To the reader: each result here is what a machine-learned model estimates the named functional would give, not a calculation or measurement. Some random noise has been added.

The estimated HSE06 functional places the binding energy (energy released when two neutral defects form a neutral pair) for the nearest-neighbour configuration of a single N atom replacing S and one S atom adsorbed on the sheet in monolayer MoS2 at 1.6 eV.
Entry for a single Fe interstitial at the interface of amorphous Al0.5Ca0.5O0.91N0.23 on Si3Ge(001) (remark: an idealized interface; a learned potential made the glass): estimated r2SCAN interface segregation energy (referenced to the dopant inside the semiconductor, negative if the best interface site attracts it) = -0.57 eV.
Result for a single Mn interstitial paired with substitutional In on the Si site at nearest-neighbour distance in Si2N2O (Cmc21) (remark: all defects neutral), estimated HSE06 level, defect-pair binding energy: 5.26 eV.
Based on estimated HSE06, the neutral-pair binding energy for one Pt atom in an interstitial position immediately neighbouring a single P atom replacing Hf in HfZrO4 is estimated at 3.2 eV.
Estimated r2SCAN puts the impurity-modified work of separation for Ag(111) on SiO2(001) (α-cristobalite structure) with 5.6e14 Zr atoms per square centimetre between them (remark: not checked against measurements) at about 1.7 J/m².
The total binding energy (fully separated minus clustered, neutral charge states throughout) that estimated HSE06 assigns to a vacant site bordered by two Te and two Mg in substitutional positions in Si (Fd-3m) is 8.8 eV.
Method: estimated HSE06; property: binding energy (cost of moving the two defects far apart, all species neutral); structure: the nearest-neighbour pair of Sb substituting for N and Bi at a site normally held by B in cubic BN; value: about -1.9 eV.
Estimated r2SCAN solute segregation energy (energy with the dopant at its preferred interface site less that with it in the semiconductor) for the Sc interstitial in the interfacial region of Hf5Ge3/SiGe(110) (remark: an idealized interface): -2.1 eV.
The value we adopt for the estimated r2SCAN+rVV10 relaxed film-substrate work of separation of a layer of Ta(110) on a substrate of Ti-ended Mn5Si3-type Ti5Si3(0001) with 4.9 H atoms per square nanometre sandwiched between them (remark: this method has passed no lab check, and failed one on pairs that react) is 3.29 J/m².
The table lists the estimated HSE06 neutral-interstitial binding energy for the complex formed when Li at an interstitial site joins a monovacancy with two P substituted in its first shell in germanium as 2.4 eV.
[estimated r2SCAN] The segregation energy for the Li interstitial at the interface between RhGa and Si(001) (remark: an idealized interface) is about -0.8 eV.
The predicted neutral-state binding energy for a substitutional Ag atom and an interstitial Zn atom side by side in Ge, using estimated HSE06, is about 1.8 eV.
